{"formula": "TaNi2/6H-SiC (000-1) metal-semiconductor junction", "xc": "ML-r²SCAN with HSE06 band edges", "remark": "this method failed a lab check", "electron barrier [eV]": 1.17}
{"formula": "a-Y17Hf15.9Si3.3O63.8", "xc": "ML-r²SCAN+rVV10", "remark": "a learned potential made the glass", "formation energy [eV/atom]": -3.74}